{"formula": "Y2Cr3RuF18", "sg": "Pmc21", "xc": "ML-r2SCAN+U", "single-crystal elastic constant C66 [GPa]": 36}
{"formula": "monoclinic Hf2N6Sc3V", "sg": "C2", "xc": "ML-r2SCAN", "single-crystal elastic constant C66 [GPa]": 176}
{"formula": "tetragonal CaGa2Ir2", "sg": "P4/nmm", "xc": "ML-r2SCAN", "single-crystal elastic constant C66 [GPa]": 43}
{"formula": "triclinic BiCrO5Th", "sg": "P-1", "xc": "ML-r2SCAN+U", "single-crystal elastic constant C66 [GPa]": 63}
{"formula": "orthorhombic B6Nb2Ni3", "sg": "Cmmm", "xc": "ML-r2SCAN", "single-crystal elastic constant C66 [GPa]": 171}
{"formula": "orthorhombic AlGeTa", "sg": "Cmcm", "xc": "ML-r2SCAN", "single-crystal elastic constant C66 [GPa]": 110}
{"formula": "Mn3Cu4SnTe16", "sg": "C2/m", "xc": "ML-r2SCAN+rVV10", "single-crystal elastic constant C66 [GPa]": 19}
{"formula": "monoclinic Ca5La11Sr5Zn24", "sg": "C2/m", "xc": "ML-r2SCAN", "single-crystal elastic constant C66 [GPa]": 24}
{"formula": "tetragonal MgNb2Ru2", "sg": "I4/mmm", "xc": "ML-r2SCAN", "single-crystal elastic constant C66 [GPa]": 87}
{"formula": "monoclinic GeIrZr", "sg": "C2/m", "xc": "ML-r2SCAN", "single-crystal elastic constant C66 [GPa]": 93}
{"formula": "C3H10I3NO3Pb", "sg": "C2", "xc": "ML-r2SCAN+rVV10", "single-crystal elastic constant C66 [GPa]": 6}
{"formula": "Al2CuAgPd4", "sg": "Pca21", "xc": "ML-r2SCAN", "single-crystal elastic constant C66 [GPa]": 60}
{"formula": "SrMg4Ru5", "sg": "P4/mmm", "xc": "ML-r2SCAN", "single-crystal elastic constant C66 [GPa]": 59}
{"formula": "orthorhombic GeMg3Rh4", "sg": "Pmmm", "xc": "ML-r2SCAN", "single-crystal elastic constant C66 [GPa]": 85}
{"formula": "monoclinic AsBa8Hf2N7", "sg": "Pm", "xc": "ML-r2SCAN", "single-crystal elastic constant C66 [GPa]": 21}
{"formula": "monoclinic AgInLuTe3", "sg": "Cm", "xc": "ML-r2SCAN+rVV10", "single-crystal elastic constant C66 [GPa]": 16}
{"formula": "triclinic As2BBiCo2O10", "sg": "P1", "xc": "ML-r2SCAN+U", "single-crystal elastic constant C66 [GPa]": 46}
{"formula": "tetragonal AuBa3Ge2Sr2", "sg": "I4mm", "xc": "ML-r2SCAN+rVV10", "single-crystal elastic constant C66 [GPa]": 17}
{"formula": "monoclinic NiPt3W", "sg": "C2/c", "xc": "ML-r2SCAN", "single-crystal elastic constant C66 [GPa]": 135}
{"formula": "orthorhombic AlLiO2", "sg": "Pna2_1", "xc": "ML-r2SCAN", "single-crystal elastic constant C66 [GPa]": 63}
{"formula": "orthorhombic N2RuSc4", "sg": "Cmcm", "xc": "ML-r2SCAN", "single-crystal elastic constant C66 [GPa]": 93}
{"formula": "Ca2Pd4InSn3", "sg": "P-4m2", "xc": "ML-r2SCAN", "single-crystal elastic constant C66 [GPa]": 16}
{"formula": "monoclinic Ba2Ge3S12Sr4", "sg": "P2_1/m", "xc": "ML-r2SCAN", "single-crystal elastic constant C66 [GPa]": 21}
{"formula": "triclinic Ca4InSn10Sr", "sg": "P1", "xc": "ML-r2SCAN", "single-crystal elastic constant C66 [GPa]": 22}